According to ML-r2SCAN+rVV10 with HSE06 band edges, the I4/mmm Ba2SnO4(001)/Pnma SrCu2Se2(100) heterojunction has a valence-band edge of Ba2SnO4 above that of SrCu2Se2 of -2.12 eV.